Estimated by a model fitted to DFT

Ta(111) grown on ScB2(0001) / ML-r2SCAN+rVV10 / work of separation 5.63 J/m²
Ta5B6(010) grown on InGaSb2(001) [zincblende (100)] / ML-r2SCAN+rVV10 (remark: this method failed a lab check: work of separation) / work of separation 1.78 J/m²
ZrO2(−111) (baddeleyite type) with an AgMg(110) overlayer / ML-r2SCAN+rVV10 (remark: this method failed a lab check: a work of adhesion's change between two substrates) / work of separation 0.82 J/m²
Co2Si(100) grown on CaF2(111) / ML-r2SCAN+rVV10 (remark: this method failed a lab check: work of separation) / work of separation 1.22 J/m²
Fm-3m Ca(111) on Cmcm AgCuS(100) / ML-r2SCAN+rVV10 (remark: this method failed a lab check: work of separation) / work of separation 2.21 J/m²
RuAl(100) grown on Zr2Si(211) / ML-r2SCAN+rVV10 / work of separation 5.58 J/m²
ThRh3(111) grown on Pd2Si(0001) / ML-r2SCAN+rVV10 / work of separation 3.41 J/m²
Fm-3m PaAs(100) on P6422 TaSi2(0001) / ML-r2SCAN+rVV10 / work of separation 2.97 J/m²
VH2(110) grown on AgScSe2(10-10) / ML-r2SCAN+rVV10 (remark: this method failed a lab check: work of separation) / work of separation 1.23 J/m²
ThRh3(110) grown on CuInSe2(110) / ML-r2SCAN+rVV10 (remark: this method failed a lab check: work of separation) / work of separation 2.66 J/m²
PdHg(111) grown on Cu2ZnGeTe4(001) / ML-r2SCAN+rVV10 (remark: this method failed a lab check: work of separation) / work of separation 1.62 J/m²
Pt3Si(110) grown on YMg(110) / ML-r2SCAN+rVV10 / work of separation 3.77 J/m²
V-ended cubic perovskite-structured SrVO3(001) with a Zr(0001) overlayer / ML-r2SCAN+rVV10 (remark: this method has passed no lab check, and failed one on pairs that react) / work of separation 3.63 J/m²
Au(001) on B-ended VB2(0001) (aluminium diboride structure) / ML-r2SCAN+rVV10 (remark: this method has passed no lab check, and failed one on pairs that react) / work of separation 2.58 J/m²
MoP(10-10) grown on CdTe(111)A / ML-r2SCAN+rVV10 (remark: this method failed a lab check: work of separation) / work of separation 0.65 J/m²
Ta2Te3(20-1) grown on TiSe(10-10) / ML-r2SCAN+rVV10 / work of separation 0.35 J/m²